Machine-learning estimates, not calculations

cubic Co<sub>2</sub>MnSi(110)/cubic CoGa(110) stack
functional: surrogate r2SCAN+rVV10
W<sub>sep</sub>: 4.36 J/m²

Cmcm ZrSi2(021) on P-1 In4Sn3O12(001)
functional: surrogate r2SCAN+rVV10
remark: this method failed a lab check: work of separation
W<sub>sep</sub>: 2.08 J/m²

cubic ScPt<sub>3</sub>(110)/orthorhombic LiC(011) stack
functional: surrogate r2SCAN+rVV10
remark: this method failed a lab check: work of separation
W<sub>sep</sub>: 2.28 J/m²

trigonal PtSe<sub>2</sub>(0001)/rhombohedral Sr<sub>2</sub>NI(10-14) stack
functional: surrogate r2SCAN+rVV10
remark: this method failed a lab check: work of separation
W<sub>sep</sub>: 0.47 J/m²

tetragonal MnIr(112)/cubic V<sub>3</sub>Ge(110) stack
functional: surrogate r2SCAN+rVV10
W<sub>sep</sub>: 5.55 J/m²

P63/mmc MnBi(10-10) on Fm-3m LaBi(100)
functional: surrogate r2SCAN+rVV10
W<sub>sep</sub>: 0.8 J/m²

cubic PrB<sub>6</sub>(111)/orthorhombic Ca<sub>2</sub>SnO<sub>4</sub>(010) stack
functional: surrogate r2SCAN+rVV10
remark: this method failed a lab check: work of separation
W<sub>sep</sub>: 1.71 J/m²

hexagonal MoP(10-11)/hexagonal Nb<sub>2</sub>GaC(0001) stack
functional: surrogate r2SCAN+rVV10
W<sub>sep</sub>: 4.75 J/m²

cubic Yb(100)/hexagonal Ti<sub>2</sub>AlC(0001) stack
functional: surrogate r2SCAN+rVV10
W<sub>sep</sub>: 2.27 J/m²

palmierite-type Ba<sub>3</sub>P<sub>2</sub>O<sub>8</sub>(0001)/cubic SiC<sub>2</sub>N<sub>4</sub>(111) stack
functional: surrogate r2SCAN+rVV10
W<sub>sep</sub>: 1.04 J/m²

tetragonal NbAs(103)/rhombohedral RbSmSe<sub>2</sub>(10-14) stack
functional: surrogate r2SCAN+rVV10
remark: this method failed a lab check: work of separation
W<sub>sep</sub>: 0.57 J/m²

cubic ZrRu(110)/cubic HfRu(100) stack
functional: surrogate r2SCAN+rVV10
W<sub>sep</sub>: 4.69 J/m²